AlCo on amorphous HfSiO4 with 4.5 O/nm² between them by ML-r²SCAN (remark: a learned potential made the glass) => ideal work of separation with unrelaxed surfaces 2.01 J m⁻²
Ta₀.₃₈Te₀.₃₁La₀.₂₃Hf₀.₀₈O₁.₂₄N₀.₅₅₇ glass by ML-r2SCAN+rVV10 (remark: a learned potential made the glass) => formation energy -2.30 eV per atom